# Neural-network predictions for known or invented materials (not calculations)

When a Fe$_{3}$Si gate on HfO$_{2}$ is calculated with ML-r²SCAN (remark: a learned potential made the glass; this method failed a lab check), the effective work function of the metal on the dielectric is 4.17 eV.

When crystalline Ir3Os on amorphous SiO2 is calculated with ML-r²SCAN (remark: a learned potential made the glass; this method failed a lab check), the effective work function of the metal on the dielectric is 5.12 eV.

We ran ML-r²SCAN on Ir3Si on amorphous ZrO2 with 4.5 O/nm² between them (remark: a learned potential made the glass; this method failed a lab check) and found that its effective work function of the metal on the dielectric is 5.07 eV.

When a crystalline Ni$_{3}$Ir gate on Al$_{2}$O$_{3}$ is calculated with ML-r²SCAN (remark: a learned potential made the glass; this method failed a lab check), the effective work function of the metal on the dielectric is 4.99 eV.

We ran ML-r²SCAN on a Mo$_{3}$Sr gate on HfO$_{2}$ (remark: a learned potential made the glass; this method failed a lab check) and found that its effective work function of the metal on the dielectric is 3.26 eV.

When a LaRu gate on HfO$_{2}$ is calculated with ML-r²SCAN (remark: a learned potential made the glass; this method failed a lab check), the effective work function of the metal on the dielectric is 3.31 eV.

We ran ML-r²SCAN on a Tc gate on HfSiO$_{4}$ (remark: a learned potential made the glass; this method failed a lab check) and found that its effective work function of the metal on the dielectric is 4.33 eV.

We ran ML-r²SCAN on a crystalline LaAgN$_{2}$ gate on ZrO$_{2}$, interfacial oxygen 4.5 nm⁻² (remark: a learned potential made the glass; this method failed a lab check) and found that its effective work function of the metal on the dielectric is 4.13 eV.

We ran ML-r²SCAN on a SnHf gate on SiO$_{2}$ (remark: a learned potential made the glass; this method failed a lab check) and found that its effective work function of the metal on the dielectric is 4.25 eV.

When CoIn on amorphous HfO2 is calculated with ML-r²SCAN (remark: a learned potential made the glass; this method failed a lab check), the effective work function of the metal on the dielectric is 4.01 eV.

When a SiTi gate on SiO$_{2}$ is calculated with ML-r²SCAN (remark: a learned potential made the glass; this method failed a lab check), the effective work function of the metal on the dielectric is 4.03 eV.

We ran ML-r²SCAN on Fe3Mg on amorphous ZrO2 (remark: a learned potential made the glass; this method failed a lab check) and found that its effective work function of the metal on the dielectric is 3.64 eV.

When a TaW gate on Al$_{2}$O$_{3}$, interfacial oxygen 2 nm⁻² is calculated with ML-r²SCAN (remark: a learned potential made the glass; this method failed a lab check), the effective work function of the metal on the dielectric is 4.08 eV.

When a crystalline PtGa gate on HfSiO$_{4}$ is calculated with ML-r²SCAN (remark: a learned potential made the glass; this method failed a lab check), the effective work function of the metal on the dielectric is 4.71 eV.

When a Ru$_{3}$Al gate on HfO$_{2}$, interfacial oxygen 4.5 nm⁻² is calculated with ML-r²SCAN (remark: a learned potential made the glass; this method failed a lab check), the effective work function of the metal on the dielectric is 4.59 eV.

When a crystalline Ta$_{3}$Zr gate on ZrO$_{2}$, interfacial oxygen 7 nm⁻² is calculated with ML-r²SCAN (remark: a learned potential made the glass; this method failed a lab check), the effective work function of the metal on the dielectric is 3.70 eV.

We ran ML-r²SCAN on a Sn$_{3}$W gate on HfSiO$_{4}$ (remark: a learned potential made the glass; this method failed a lab check) and found that its effective work function of the metal on the dielectric is 4.48 eV.

We ran ML-r²SCAN on Cr3Mo on amorphous HfO2 with 4.5 O/nm² between them (remark: a learned potential made the glass; this method failed a lab check) and found that its effective work function of the metal on the dielectric is 4.21 eV.

When W3Sc on amorphous ZrO2 is calculated with ML-r²SCAN (remark: a learned potential made the glass; this method failed a lab check), the effective work function of the metal on the dielectric is 3.69 eV.

We ran ML-r²SCAN on a Mo$_{3}$Ti gate on HfSiO$_{4}$ (remark: a learned potential made the glass; this method failed a lab check) and found that its effective work function of the metal on the dielectric is 4.08 eV.

When largely disordered NiBa on amorphous ZrO2 is calculated with ML-r²SCAN (remark: a learned potential made the glass; this method failed a lab check), the effective work function of the metal on the dielectric is 3.50 eV.

We ran ML-r²SCAN on crystalline W3Ru on amorphous HfSiO4 (remark: a learned potential made the glass; this method failed a lab check) and found that its effective work function of the metal on the dielectric is 4.51 eV.

We ran ML-r²SCAN on a PdAl gate on HfO$_{2}$ (remark: a learned potential made the glass; this method failed a lab check) and found that its effective work function of the metal on the dielectric is 3.88 eV.

When an IrLu gate on ZrO$_{2}$ is calculated with ML-r²SCAN (remark: a learned potential made the glass; this method failed a lab check), the effective work function of the metal on the dielectric is 3.69 eV.